# Output of a DFT surrogate for materials that may not exist

ML-r2SCAN+rVV10 run on Pm-3m YAg(100) on Fm-3m Co(111) finished: minimum interfacial distance = 2.61 angstrom
ML-r2SCAN+rVV10 run on P63/mmc WSe2(0001) on Cmce LaOS(201) finished: minimum interfacial distance = 3.08 angstrom
ML-r2SCAN+rVV10 run on P63/mmc Co(10-10) on P63/mmc SrAgP(10-12) finished: minimum interfacial distance = 2.26 angstrom
ML-r2SCAN+rVV10 run on NaCl(100) [Fm-3m] grown on InGaP2(001) [P-4m2] [zincblende (100)] finished: minimum interfacial distance = 2.73 angstrom
ML-r2SCAN+rVV10 run on TaMoN(001) [P4/nmm] grown on LiCl(100) [Fm-3m] finished: minimum interfacial distance = 2.22 angstrom
ML-r2SCAN+rVV10 run on Cmc21 Si2N2O(110) on F-43m BAs(110) finished: minimum interfacial distance = 1.48 angstrom
ML-r2SCAN+rVV10 run on I-42d CdGeAs2(100) on Pnma PdSi(011) finished: minimum interfacial distance = 2.34 angstrom
ML-r2SCAN+rVV10 run on Sr2TiO4(110) [I4/mmm] grown on MgV2O6(001) [C2/m] finished: minimum interfacial distance = 1.83 angstrom
ML-r2SCAN+rVV10 run on TiSi(110) [Pnma] grown on NaMgAs(001) [P4/nmm] finished: minimum interfacial distance = 2.62 angstrom
ML-r2SCAN+rVV10 run on Pd2B(101) [Pnnm] grown on Al2O3(100) [C2/m] finished: minimum interfacial distance = 2.40 angstrom
ML-r2SCAN+rVV10 run on Tb2O2Te(103) [I4/mmm] grown on ZnSnP2(110) [I-42d] finished: minimum interfacial distance = 2.04 angstrom
ML-r2SCAN+rVV10 run on Na2Se(111) [Fm-3m] grown on BaMg2As2(0001) [P-3m1] finished: minimum interfacial distance = 2.71 angstrom
ML-r2SCAN+rVV10 run on NiSb(10-10) [P6_3/mmc] grown on PrH2(111) [Fm-3m] finished: minimum interfacial distance = 2.56 angstrom
ML-r2SCAN+rVV10 run on CoSi2(110) [Fm-3m] grown on PaRu3(110) [Pm-3m] finished: minimum interfacial distance = 2.35 angstrom
ML-r2SCAN+rVV10 run on MgGeP2(001) [I-42d] grown on MgSiN2(010) [Pna2_1] finished: minimum interfacial distance = 1.84 angstrom
ML-r2SCAN+rVV10 run on Cmc21 Rb2S3(100) on Pn-3m Cu2O(110) finished: minimum interfacial distance = 2.12 angstrom